ML estimates (not simulated directly):

## monoclinic Bi6O7F5 (#5)
ML-r2SCAN+U results
hole effective mass m_p*: 7.2 m_0